Every entry in this file is a machine-learned estimate of what the listed functional would return, not a calculated or measured result. Some random noise has been added.

The ML-predicted r2SCAN interfacial work of separation for Rh(111) deposited over O at 0.79 monolayer coverage on LiNbO3(11-20) (lithium niobate structure) (remark: not checked against measurements) is about 0.3 J/m2.
The table lists the ML-predicted r2SCAN relaxed interfacial work of separation for the Pt(001)/TeO2(101) (paratellurite structure) junction incorporating Cl impurities at 7.0e14 cm⁻² (remark: not checked against measurements) as about 0.0 J/m2.
The work of separation (relaxed separated slabs minus the joined interface, per unit area, with the impurity on its preferred side) that ML-predicted r2SCAN+rVV10 assigns to V(110) in contact with X1 oxyorthosilicate-type La2SiO5(-101) across an interface containing F at 1/3 monolayer coverage (remark: this method failed a lab check: a work of adhesion's change between two substrates) is 1.4 J/m2.
Checked the ML-predicted r2SCAN+rVV10 relaxed work of separation (impurity left on the energetically preferred surface) for Ag(001) on corundum-type In2O3(0001) with H at an areal density of 3.8 nm^-2 trapped beneath the film (remark: this method failed a lab check: a work of adhesion's change between two substrates) and got 1.1 J/m2.
As for the Ag(001)/In2O3(0001) (corundum structure) boundary decorated with 3.8 atoms of H per square nanometre (remark: this method failed a lab check: a work of adhesion's change between two substrates), the impurity-modified work of separation with ML-predicted r2SCAN+rVV10 comes out at about 0.85 J/m².
For MgB-ended MgB2(10-14) (aluminium diboride structure) covered first with Mn at 1.33 monolayer coverage and then with Bi(0001) (remark: this method has passed no lab check, and failed one on pairs that react), ML-predicted r2SCAN+rVV10 gives the work of adhesion (energy per area to part the interface into relaxed surfaces, leaving the impurity where the energy is lower) as 1.8 J/m².
If you need the relaxed work of adhesion for the Rh(001)/B-ended aluminium diboride-type NbB2(0001) interface after the addition of 10.3 atoms/nm² of C (remark: this method has passed no lab check, and failed one on pairs that react), ML-predicted r2SCAN+rVV10 gives about 1.9 J/m2.
For the interface between Au(111) and Ta2Si(112) (CuAl2 structure) containing 10.3 atoms/nm² of S (remark: this method has passed no lab check, and failed one on pairs that react), the ML-predicted r2SCAN+rVV10 relaxed work of separation (impurity left on the energetically preferred surface) is about 0.60 J/m².
For Ag(111) in contact with Ti5Si3(10-10) (Mn5Si3 structure) across an interface containing 3/4 ML of Cl (remark: not checked against measurements), the impurity-modified work of separation at the ML-predicted r2SCAN level of theory is 0.5 J/m².
Based on ML-predicted r2SCAN, the interfacial work of separation for an interface holding Ti at 1/4 monolayer coverage between Rh(111) and FeSi-type CoSi(001) (remark: not checked against measurements) is estimated at 3.28 J/m².
Within the ML-predicted r2SCAN approximation, the relaxed separation work for Sn(100) bonded to ZrN(001) (rock salt structure) with N impurities at 7.6e14 cm⁻² in between (remark: not checked against measurements) takes the value 1.3 J/m2.
Next is Sr(001) on BaO-ended BaZrO3(001) (cubic perovskite structure) with F at 3.6 atoms per nm² between them (remark: this method failed a lab check: a work of adhesion's change between two substrates), where ML-predicted r2SCAN+rVV10 puts the interfacial work of separation at 0.7 J/m².
